ML-DFT (r2SCAN) predicts that Sr₂Pt₃O₈ (strontium platinum oxide) (C2/m) has a total (electronic + ionic) dielectric constant of 9.5.
ML-r2SCAN and HSE06 predicts that CuCrF₆ (copper chromium fluoride) (P1̄) has a total (electronic + ionic) dielectric constant of 7.0.
ML-DFT (r2SCAN) gives BeInAl₂AsTeSe₃ (P1) a total (electronic + ionic) dielectric constant of 9.6.
ML-r2SCAN and r2SCAN+rVV10 gives Na₉V₃Se₄S₈ (Cmc2₁) a total (electronic + ionic) dielectric constant of 8.2.
ML-B3LYP predicts that Pb₂ScUS₆ (lead scandium uranium sulfide) (P2₁/c) has a total (electronic + ionic) dielectric constant of 41.0.
ML-r2SCAN and r2SCAN+rVV10 predicts that Sn₂TeS (R3m) has a total (electronic + ionic) dielectric constant of 29.9.
ML-r2SCAN+U and HSE06 predicts that TlSr₂FeO₅ (thallium strontium iron oxide) (Cmc2₁) has a total (electronic + ionic) dielectric constant of 16.9.
ML-DFT (r2SCAN) predicts that AgScS₂ (silver scandium sulfide) (P3m1) has a total (electronic + ionic) dielectric constant of 19.0.
ML-DFT (LDA) predicts that La2O2Se (P63/mmc) has a total (electronic + ionic) dielectric constant of 16.5.
ML-r2SCAN and r2SCAN+rVV10 predicts that Tl₅Sb₂I₃ (C2) has a total (electronic + ionic) dielectric constant of 23.5.
ML-r2SCAN and HSE06 gives Rb₃LiOsO₄ (rubidium lithium osmium oxide) (C2/c) a total (electronic + ionic) dielectric constant of 8.5.
ML-DFT (r2SCAN) predicts that NAg(SO₄)₂ (P2₁/m) has a total (electronic + ionic) dielectric constant of 7.0.
ML-DFT (r2SCAN) gives Li₄Ca₄Al₂Ga₃P₆N₁₉ (P2₁) a total (electronic + ionic) dielectric constant of 11.8.
ML-PBE0 predicts that KCu₁₁(PO₄)₄ (Cm) has a total (electronic + ionic) dielectric constant of 9.1.
ML-DFT (r2SCAN) predicts that Mg24GaAl15N32 (C2/c) has a total (electronic + ionic) dielectric constant of 12.0.
ML-DFT (r2SCAN) gives Ti9GeO20 (C2/m) a total (electronic + ionic) dielectric constant of 133.
ML-DFT (r2SCAN) gives ZnAl₄O₇ (zinc aluminum oxide) (C2/c) a total (electronic + ionic) dielectric constant of 9.2.
ML-DFT (LDA) predicts that Zr3SiO8 (I-42m) has a total (electronic + ionic) dielectric constant of 21.3.
ML-PBE0 predicts that CaClF₃ (P6̄m2) has a total (electronic + ionic) dielectric constant of 12.9.
ML-DFT (r2SCAN) gives Ba2La4Y3Cu15S18 (C2/m) a total (electronic + ionic) dielectric constant of 16.8.
ML-DFT (r2SCAN) predicts that Sr₂PaN₃ (strontium protactinium nitride) (C2/m) has a total (electronic + ionic) dielectric constant of 46.9.
ML-DFT (r2SCAN) predicts that Ce₃Cu₄Ag₂N₆ (cerium copper silver nitride) (P2) has a total (electronic + ionic) dielectric constant of 30.7.
ML-r2SCAN0 gives LaLuV2O8 (P6222) a total (electronic + ionic) dielectric constant of 11.2.
ML-DFT (r2SCAN) gives Ca2SnO4 (I4/mmm) a total (electronic + ionic) dielectric constant of 36.5.
ML-DFT (r2SCAN) predicts that Cs₂BaV₄O₁₂ (cesium barium vanadium oxide) (C2/c) has a total (electronic + ionic) dielectric constant of 8.1.
ML-DFT (r2SCAN) gives AgYbF₄ (silver ytterbium fluoride) (P4/mmm) a total (electronic + ionic) dielectric constant of 9.3.
ML-r2SCAN and HSE06 gives BiCuO₂ (bismuth copper oxide) (I4₁/acd) a total (electronic + ionic) dielectric constant of 21.0.
ML-r2SCAN+U gives sodium chromite (P6₃/mmc) a total (electronic + ionic) dielectric constant of 8.7.
ML-r2SCAN and r2SCAN+rVV10 predicts that Mg₂ErAlS₅ (magnesium erbium aluminum sulfide) (Cmc2₁) has a total (electronic + ionic) dielectric constant of 13.1.
ML-HSEsol gives Si₃Ag₂HgS₂O₄ (P1) a total (electronic + ionic) dielectric constant of 7.7.
ML-r2SCAN+U and HSE06 gives MgCrF₆ (magnesium chromium fluoride) (P1̄) a total (electronic + ionic) dielectric constant of 6.02.
ML-DFT (r2SCAN) predicts that ZnH₂₈C₁₉N₈ (P4̄2m) has a total (electronic + ionic) dielectric constant of 3.62.